Formula  Space group  Theory  Static dielectric constant κ
RbSc3F10  Pmma  ML-PBEsol+U  9.8
AlIn2Ag3Hg6Se12  I4/mcm  ML-r²SCAN and r²SCAN+rVV10  18.8
SrF4  P21/m  ML-r2SCAN  15.1
C12H6N4  Ibca  ML-r2SCAN  3.80
Li2Sb(AsF6)F6  R-3  ML-r²SCAN and r²SCAN+rVV10  4.89
Ca2NF  Fd-3m  ML-r2SCAN  16.8
K3Cu3As2  R-3m  ML-r²SCAN and r²SCAN+rVV10  11.0
FeInTeO6  P42nm  ML-PBEsol+U  15.6